Estimates, from a fitted model

For each compound: ML-estimated high-frequency relative permittivity; ML-estimated volume per atom [Å³]; ML-estimated characteristic Debye temperature [K]; ML-estimated heat of formation [eV/atom]
B2Te3 8.6 25.2 188 0.06
CdGa2As6O13 3.78 14.74 296 -1.55
Bi5 Cl1 Mg2 Mn1 O10 4.98 15.42 286 -1.75
Cu1 Hg1 S4 Se2 W2 9.8 21.3 201 -0.49
BaRh2O4 (Fd-3m) 5.9 13.63 296 -1.64
Li1 Na1 O1 2.62 11.00 631 -1.74
B1 Na1 O8 Se2 2.74 13.04 317 -1.30
Al1 Pd1 Se2 8.5 21.2 214 -0.77
HoMn7O12 6.5 10.25 523 -2.28
MgSn0.03Cl2.97 3.16 23.0 264 -1.71
Ag1 Ge4 Lu1 Mg6 13.7 20.3 348 -0.41
Ge1 K1 Nb1 O5 (Pnma, orthorhombic) 3.58 14.78 415 -2.44
Sr$_{0.2}$Ba$_{0.8}$La$_2$O$_4$ 4.21 17.62 338 -3.50
TiNI$_{0.95}$Cl$_{0.05}$ 8.7 20.8 261 -1.29
C1 Li2 O7 P3 2.43 12.78 386 -2.17
Ga$_{0.4}$Y$_{1.6}$O$_3$ 3.67 13.61 487 -3.60
LaMn$_{0.95}$Al$_{0.05}$AsO 8.1 19.10 284 -2.12
O6 Tm1 Y3 3.54 14.76 450 -3.94
Li$_9$N$_{2.68}$S$_{1.32}$ (Pm-3m, cubic) 4.44 10.93 665 -0.77
Ba3 Ca2 O5 (P2$_1$/c, monoclinic) 3.70 18.20 356 -3.03
C1 O3 Tl2 4.21 17.88 156 -1.17
Cu3 Te7 Zr2 15.7 26.0 182 -0.63
P2 S6 Te1 6.0 25.2 194 -0.16
Li6 Mo1 N4 4.85 10.02 602 -0.75
Mn1 O4 Yb2 4.08 13.37 373 -3.20
Ga1 H2 O5 V1 3.58 10.18 488 -1.89
Zn0.32Hg0.68O (R3m) 5.1 14.53 172 -0.82
FeCu2O3 7.7 10.86 367 -1.12
Na1 Nb2 O5 5.8 12.37 464 -2.74
Ge2 Lu2 Ni12 O21 Ti1 4.41 10.26 527 -1.89
B2 Ba2 Co1 O6 3.20 13.06 377 -2.76
O3TbY 3.87 14.36 446 -3.89